Approximate values from a learned model (not calculations):

crystal & space group & system & functional & remark & result \\
\hline
amorphous Ga58P25Zn17 oxide & - & - & ML-r²SCAN+rVV10 & a learned potential made the glass & energy of formation -2.12 eV/atom \\
Cu(110) [Fm-3m] covered by CuAlS2(110) [I-42d], lattice match 4 & - & - & ML-r²SCAN+rVV10 & this method failed a lab check & ideal work of separation 1.56 J/m^2 \\
BaCu2CoSe4 & Ama2 & - & ML-r²SCAN, from the Fermi surface & - & average unscreened plasma frequency 1.51 eV \\
glassy Al0.57Ge0.38Si0.05O1.715 & - & - & ML-r²SCAN+rVV10 & a learned potential made the glass & mass density 3.69 g/cc \\
SrAsF7 & C2/c & - & ML-r2SCAN & - & electronic contribution to the dielectric constant 2.09 \\
glassy As58In18Pb24 & - & - & ML-r²SCAN+rVV10 & a learned potential made the glass & mass density 6.76 g/cc \\
SiGe(110) with a Gd3Si5 overlayer & - & - & ML-r²SCAN with HSE06 band edges & this method failed a lab check; 4f levels left out & ΦBn 0.67 eV \\
YBiAlRhO6 & P3m1 & - & ML-r2SCAN & - & average electron effective mass 1.04 m0 \\
Nb6SeSb & Fmmm & (511) slab & ML-r2SCAN & - & surface energy γ 1.62 J/m^2 \\
Pd(Si) alloy at 600 K & - & - & ML-r2SCAN & - & intergranular segregation free energy -0.94 eV \\
Y2Co2SiC & Immm & - & ML-r2SCAN & - & predicted E_gap 0.00 eV \\
BaCuO2 (barium cuprate) & P6_3/mmc & one copper and one barium atom with their lattice sites swapped, charge: 0 & ML-r2SCAN & - & antisite pair formation energy (nearby sites) 3.09 eV \\